Values estimated by a neural network for possibly hypothetical materials:

With ML-r²SCAN+rVV10, we obtain for TaNi3(100) [Pmmn]/Mo3Te4(01-12) [R-3] (remark: this method failed a lab check) a work of separation W_sep of 1.92 J/m^2.
With ML-r²SCAN with hybrid band edges, we obtain for amorphous Tb0.6Si0.4O1.24N0.31 on 4H-SiC (remark: a learned potential made the glass; this method failed a lab check; 4f levels left out) a conduction band discontinuity ΔE_c (positive if higher in Tb0.6Si0.4O1.24N0.31) of 1.05 eV.
Calculations on Cs5Nb2O4Cl9 (space group Immm) with ML-r²SCAN+rVV10 yield an effective mass (holes) of 5.5 m0.
With ML-r²SCAN+U+rVV10, we obtain for Ni(LuF4)F(001) surface (space group P4/n, tetragonal) an ionization potential (IP) of 8.27 eV.
Calculations on ThP(100) [Fm-3m]/AlAs(100) [F-43m] with ML-r²SCAN+rVV10 (remark: this method failed a lab check) yield a work of separation W_sep of 1.49 J/m^2.
Calculations on K on Ba's site in BaZr(PO4)2 (space group P-1) with ML-HSE06 hybrid DFT (remark: further charges may be stable) yield a (0/-) defect level above the top of the valence band of 0.70 eV.
With ML-r²SCAN with HSE06 band edges, we obtain for the Nb3Ga/InP(100) interface (remark: this method failed a lab check) an electron injection barrier of 0.35 eV.
Calculations on Te2Se2O3(001) surface (space group P-1, triclinic) with ML-r²SCAN+rVV10 yield a γ_surf of 0.25 J/m^2.
Calculations on Li6BeO4 (space group P63mc, hexagonal) with ML-r2SCAN meta-GGA yield a static dielectric constant ε_0 of 7.7.
Calculations on the Pd3P/Si(100) interface, with segregated Y with ML-r²SCAN with HSE06 band edges (remark: this method failed a lab check) yield an electron injection barrier of 0.46 eV.
With ML-HSE06 hybrid DFT, we obtain for Sn2GeO6 (space group C2/m, monoclinic) an estimated E_gap of 3.23 eV.
With ML-HSE06 + SOC, we obtain for the junction between MgTe0.6875S0.3125 and MgTe0.375Se0.625, (001) orientation, at the in-plane lattice constant of GaSb (remark: this method failed a lab check) a valence band discontinuity ΔE_v (positive if higher in MgS0.3125Te0.6875) of 0.26 eV.